ML-HSE06 predicts that triclinic Zr$_{3}$Ti$_{6}$Si$_{7}$PdO$_{34}$ in P$\bar{1}$ has a total (electronic + ionic) dielectric constant of 18. ML-r²SCAN and HSE06 gives Zn16Hf7TiO32 in P3121 a total (electronic + ionic) dielectric constant of 17. ML-r²SCAN predicts that monoclinic LiCaSiO$_{3}$(OH) in P2$_{1}$ has a total (electronic + ionic) dielectric constant of 8. ML-r²SCAN gives hexagonal Sr$_{3}$Co(CP)$_{3}$ in P6$_{3}$/m a total (electronic + ionic) dielectric constant of 14. ML-r²SCAN and r²SCAN+rVV10 gives NbSbF10 in P-1 a total (electronic + ionic) dielectric constant of 5.0. ML-HSEsol predicts that triclinic Nb$_{2}$Mo$_{2}$S$_{11}$ in P$\bar{1}$ has a total (electronic + ionic) dielectric constant of 9. ML-r²SCAN and r²SCAN+rVV10 gives orthorhombic K$_{2}$CaI$_{2}$Cl$_{2}$ in Pnma a total (electronic + ionic) dielectric constant of 6.1. ML-r²SCAN and r²SCAN+rVV10 gives orthorhombic ordered In$_{2}$AsSe$_{2.5}$S$_{0.5}$ in Cmcm a total (electronic + ionic) dielectric constant of 22. ML-r²SCAN+U and HSE06 predicts that monoclinic Cu$_{3}$WO$_{5}$ in P2$_{1}$/m has a total (electronic + ionic) dielectric constant of 15. ML-r²SCAN and r²SCAN+rVV10 gives BaU2P6O21 in P21/m a total (electronic + ionic) dielectric constant of 8. ML-r²SCAN gives RbBrO3 in R3 a total (electronic + ionic) dielectric constant of 5.8. ML-r²SCAN and PBEsol+U predicts that tetragonal BeGa$_{2}$Se$_{4}$ in I$\bar{4}$2m has a total (electronic + ionic) dielectric constant of 10. ML-r²SCAN+U and HSE06 predicts that triclinic Ba$_{2}$Ni(AsO$_{4}$)$_{2}$ in P$\bar{1}$ has a total (electronic + ionic) dielectric constant of 9. ML-r²SCAN+U and HSE06 predicts that orthorhombic Li$_{2}$HgSiO$_{4}$ in Pmn2$_{1}$ has a total (electronic + ionic) dielectric constant of 9. ML-r²SCAN predicts that perovskite dysprosium indate has a total (electronic + ionic) dielectric constant of 27. ML-r²SCAN predicts that La8Mg7ZnCu8P16 in I41/amd has a total (electronic + ionic) dielectric constant of 26. ML-r²SCANh gives monoclinic Mg$_{2}$ZnS$_{3}$ in Cc a total (electronic + ionic) dielectric constant of 7. ML-r²SCAN+U and HSE06 gives hexagonal CsSmBe$_{3}$ZnS$_{6}$ in P6$_{3}$/mmc a total (electronic + ionic) dielectric constant of 9. ML-r²SCAN gives monoclinic ordered Na$_{1.2}$Li$_{0.8}$ZnO$_{2}$ in P2$_{1}$/c a total (electronic + ionic) dielectric constant of 11. ML-r²SCAN gives orthorhombic AgH$_{2}$PO$_{4}$ in Pna2$_{1}$ a total (electronic + ionic) dielectric constant of 7. ML-r²SCAN gives Cu2BeSiSe3S in P-1 a total (electronic + ionic) dielectric constant of 9. ML-r²SCAN predicts that monoclinic Ti$_{3}$SnO$_{8}$ in P2 has a total (electronic + ionic) dielectric constant of 46. ML-r²SCAN predicts that orthorhombic Mg$_{2}$As$_{2}$O$_{7}$ (magnesium pyroarsenate) in P2$_{1}$2$_{1}$2 has a total (electronic + ionic) dielectric constant of 8. ML-r²SCAN+rVV10 gives Cu3ZnS4 in P-43m a total (electronic + ionic) dielectric constant of 11.